Output of a DFT surrogate for known or invented materials

ML-r²SCAN predicts that crystalline W₃AlN₄/amorphous HfO₂, interfacial oxygen 7 nm⁻² (remark: a learned potential made the glass) has a work of separation with slabs frozen at the interface geometry of 4.5 J m-2.

ML-r²SCAN gives Y₃Ga/amorphous SiO₂ (remark: a learned potential made the glass) a work of separation with slabs frozen at the interface geometry of 3.2 J m-2.

ML-r²SCAN predicts that Rh₃Ir/amorphous ZrO₂, interfacial oxygen 4.5 nm⁻² (remark: a learned potential made the glass) has a work of separation with slabs frozen at the interface geometry of 2.1 J m-2.

ML-r²SCAN gives crystalline Ru3Al on amorphous HfO2 (remark: a learned potential made the glass) a work of separation with slabs frozen at the interface geometry of 1.8 J m-2.

ML-r²SCAN predicts that largely disordered PbRh/amorphous HfO₂, interfacial oxygen 4.5 nm⁻² (remark: a learned potential made the glass) has a work of separation with slabs frozen at the interface geometry of 2.4 J m-2.

ML-r²SCAN predicts that Pb₃Ni/amorphous Al₂O₃, interfacial oxygen 7 nm⁻² (remark: a learned potential made the glass) has a work of separation with slabs frozen at the interface geometry of 2.0 J m-2.

ML-r²SCAN gives crystalline Ta3ScN4 on amorphous Al2O3 with 2 O/nm² between them (remark: a learned potential made the glass) a work of separation with slabs frozen at the interface geometry of 2.5 J m-2.

ML-r²SCAN gives Co₃Ir/amorphous Al₂O₃ (remark: a learned potential made the glass) a work of separation with slabs frozen at the interface geometry of 1.7 J m-2.

ML-r²SCAN predicts that Ba3Pt on amorphous SiO2 (remark: a learned potential made the glass) has a work of separation with slabs frozen at the interface geometry of 2.4 J m-2.

ML-r²SCAN gives crystalline MoAlC2 on amorphous HfO2 (remark: a learned potential made the glass) a work of separation with slabs frozen at the interface geometry of 2.4 J m-2.

ML-r²SCAN gives Ga/amorphous HfSiO₄, interfacial oxygen 2 nm⁻² (remark: a learned potential made the glass) a work of separation with slabs frozen at the interface geometry of 1.0 J m-2.

ML-r²SCAN gives V3Ta on amorphous ZrO2 with 2 O/nm² between them (remark: a learned potential made the glass) a work of separation with slabs frozen at the interface geometry of 3.9 J m-2.

ML-r²SCAN gives crystalline Hf₃AlC₄/amorphous Al₂O₃ (remark: a learned potential made the glass) a work of separation with slabs frozen at the interface geometry of 3.0 J m-2.

ML-r²SCAN gives Ta₃Zr/amorphous ZrO₂, interfacial oxygen 4.5 nm⁻² (remark: a learned potential made the glass) a work of separation with slabs frozen at the interface geometry of 3.6 J m-2.

ML-r²SCAN predicts that Ga₃Co/amorphous HfO₂ (remark: a learned potential made the glass) has a work of separation with slabs frozen at the interface geometry of 0.8 J m-2.

ML-r²SCAN predicts that crystalline Nb₃YN₄/amorphous Al₂O₃, interfacial oxygen 4.5 nm⁻² (remark: a learned potential made the glass) has a work of separation with slabs frozen at the interface geometry of 4.0 J m-2.

ML-r²SCAN gives BiRu/amorphous Al₂O₃ (remark: a learned potential made the glass) a work of separation with slabs frozen at the interface geometry of 0.1 J m-2.

ML-r²SCAN gives crystalline ScTaC₂/amorphous SiO₂ (remark: a learned potential made the glass) a work of separation with slabs frozen at the interface geometry of 1.2 J m-2.

ML-r²SCAN predicts that GaPt/amorphous ZrO₂, interfacial oxygen 4.5 nm⁻² (remark: a learned potential made the glass) has a work of separation with slabs frozen at the interface geometry of 3.1 J m-2.

ML-r²SCAN gives Ti₃Hf/amorphous HfSiO₄ (remark: a learned potential made the glass) a work of separation with slabs frozen at the interface geometry of 3.3 J m-2.

ML-r²SCAN predicts that largely disordered PbW on amorphous HfO2 with 2 O/nm² between them (remark: a learned potential made the glass) has a work of separation with slabs frozen at the interface geometry of 1.5 J m-2.

ML-r²SCAN predicts that crystalline Nb₃Ir/amorphous ZrO₂ (remark: a learned potential made the glass) has a work of separation with slabs frozen at the interface geometry of 3.6 J m-2.

ML-r²SCAN gives crystalline MoWC₂/amorphous Al₂O₃ (remark: a learned potential made the glass) a work of separation with slabs frozen at the interface geometry of 1.0 J m-2.

ML-r²SCAN gives largely disordered Hf₃Be/amorphous ZrO₂ (remark: a learned potential made the glass) a work of separation with slabs frozen at the interface geometry of 4.7 J m-2.

ML-r²SCAN predicts that AuTi on amorphous Al2O3 with 2 O/nm² between them (remark: a learned potential made the glass) has a work of separation with slabs frozen at the interface geometry of 2.4 J m-2.

ML-r²SCAN gives TiOs/amorphous HfSiO₄ (remark: a learned potential made the glass) a work of separation with slabs frozen at the interface geometry of 2.4 J m-2.

ML-r²SCAN predicts that Zr₃Cd/amorphous HfO₂ (remark: a learned potential made the glass) has a work of separation with slabs frozen at the interface geometry of 2.8 J m-2.

ML-r²SCAN predicts that AlV/amorphous HfO₂, interfacial oxygen 2 nm⁻² (remark: a learned potential made the glass) has a work of separation with slabs frozen at the interface geometry of 2.6 J m-2.

ML-r²SCAN gives largely disordered PtPb on amorphous HfSiO4 with 4.5 O/nm² between them (remark: a learned potential made the glass) a work of separation with slabs frozen at the interface geometry of 1.3 J m-2.

ML-r²SCAN gives crystalline Os₃HfN₄/amorphous HfO₂ (remark: a learned potential made the glass) a work of separation with slabs frozen at the interface geometry of 1.7 J m-2.

ML-r²SCAN predicts that Pd₃Ca/amorphous Al₂O₃ (remark: a learned potential made the glass) has a work of separation with slabs frozen at the interface geometry of 1.8 J m-2.

ML-r²SCAN gives YBe/amorphous Al₂O₃ (remark: a learned potential made the glass) a work of separation with slabs frozen at the interface geometry of 3.5 J m-2.